These calculated values have been blurred a little, so none is exact

monoclinic ZrO2 [P21/c], Al on Zr's site next to Ta on Zr's site by approximate HSE => association energy (Al(Zr)′ + Ta(Zr)^{×} ⇌ (Al(Zr)–Ta(Zr))′, positive if bound) -0.11 eV
corundum (alumina), F-on-O substitution paired with a vacant O site by approximate HSE => association energy (F(O)^{•} + Va(O)^{•} ⇌ (F(O)–Va(O))^{••}, positive if bound) -0.45 eV
bixbyite indium oxide, diffusion of interstitial vanadium, q=+3, unpaired electrons: 2 by approximate r²SCAN => ΔEm for 3D migration 1.74 eV
alpha-quartz silica [#154], Ga-on-Si substitution paired with a Hf-on-Si substitution by approximate HSE (remark: Ga_Si–Hf_Si(0) has rearranged away from the named sites; Ga_Si–Hf_Si(-1) is lower with its parts further apart) => trap level Et − Ev (0/-1) 1.03 eV
GaN (gallium nitride), Be-on-Ga substitution paired with a Sc-on-Ga substitution by approximate HSE => trap level Et − Ev (0/-1) 0.99 eV
4H-silicon carbide, S-on-C substitution paired with a native C interstitial by approximate HSE (remark: S_C–C_i(+2) is lower with its parts further apart) => association energy (S(C)^{••} + C(i)^{×} ⇌ (S(C)–C(i))^{••}, positive if bound) -0.81 eV
β-silicon nitride, O-on-N substitution paired with a vacant Si site by approximate HSE (remark: the host may rearrange around O_N–v_Si(0); the host may rearrange around O_N–v_Si(-1); O_N–v_Si can rearrange into a lower defect) => trap depth Ec − Et (0/-1) 4.99 eV
HfO2 [Pca21], N on O's site next to Y on Hf's site by approximate HSE => trap level Et − Ev (0/-2) 1.62 eV
diamond (carbon), O at a substitutional site paired with Sn at a substitutional site by approximate HSE => trap level Et − Ev (+2/+1) 0.03 eV
Si (silicon), C at a substitutional site paired with an interstitial Ni atom by approximate HSE => association energy (neutral pair from neutral constituents, positive if bound) 0.21 eV